| crystal | functional | remark | energy of formation ΔE_f [eV atom⁻¹] |
|---|---|---|---|
| amorphous In4Se73Te23 | ML-r²SCAN+rVV10 | a learned potential made the glass | 0.1 |